Surrogate-model predictions

{"formula": "zinc-blende InP", "case": "Na on the In site beside Ca at an In site", "xc": "estimated HSE06", "remark": "shallow levels aren't counted", "E_C − ε(-2/-3) [eV]": 0.49}
{"formula": "germanium", "case": "Zn on Ge's site next to Zn on Ge's site", "xc": "ML-HSE06", "remark": "shallow levels aren't counted", "-3/-4 thermodynamic level below the CBM [eV]": 0.05}
{"formula": "wurtzite AlN", "sg": "P63mc", "case": "Ca on Al's site next to Sn on Al's site", "xc": "estimated HSE06", "remark": "shallow levels aren't counted", "depth of the +1/0 level below the CBM [eV]": 4.94}
{"formula": "polar orthorhombic HfO2", "case": "nearest-neighbor pair of Fe replacing a Hf atom and C in place of one O atom", "xc": "ML-estimated HSE06", "remark": "shallow levels aren't counted", "E_C − ε(-1/-3) [eV]": 2.33}
{"formula": "C", "sg": "Fd-3m", "case": "sulfur substituting for carbon next to substitutional tellurium on the carbon sublattice", "xc": "estimated HSE06", "remark": "shallow levels aren't counted", "energy of the +3/+2 transition below the conduction band bottom [eV]": 5.2}
{"formula": "3C-SiC", "case": "nearest-neighbour pair of one Sc atom in place of a host Si atom and Mg at a site normally held by C", "xc": "ML-HSE06", "remark": "shallow levels aren't counted", "+1/0 thermodynamic level below the CBM [eV]": 1.17}
{"formula": "bixbyite Sc2O3", "case": "single Zr atom replacing Sc next to W substituting for Sc", "xc": "surrogate HSE06", "remark": "shallow levels aren't counted", "charge transition level (+3/+2) below the conduction band minimum [eV]": 2.9}
{"formula": "zinc-blende GaAs", "case": "N on As's site next to Na on Ga's site", "xc": "ML-predicted HSE06", "remark": "shallow levels aren't counted", "transition level below conduction band (-1/-2) [eV]": 1.02}
{"formula": "α-quartz SiO2", "case": "one Al atom in place of a host Si atom next to N occupying one O site", "xc": "ML-predicted HSE06", "remark": "shallow levels aren't counted", "ε(0/-1) measured down from the conduction band edge [eV]": 4.75}
{"formula": "rutile SnO2", "case": "1NN complex of Ti substituting for Sn with the Al_Sn substitutional defect", "xc": "surrogate HSE06", "remark": "shallow levels aren't counted", "CBM-referenced depth of ε(+1/0) [eV]": 2.29}
{"formula": "fluorite CaF2", "case": "Br_F substitutional defect paired with an empty Ca lattice site at nearest-neighbour distance", "xc": "estimated HSE06", "remark": "shallow levels aren't counted", "+1/0 transition level relative to the CBM (downward) [eV]": 7.19}